crystal  symmetry  case  functional  work function φ [eV]
BCoAgSb (001)  P4/nmm  -  ML-PBEsol  4.24
Sr-Al compound Sr<sub>2</sub>Al  Pnma  (010) face  ML-r2SCAN+rVV10  2.79